* Bi1 F7 Zn1 (Pmma): ML-HSE06 hybrid DFT estimated band gap 3.08 eV
* B6 Mg1 O16 Sc4 (C2): ML-HSE06 hybrid DFT estimated band gap 6.15 eV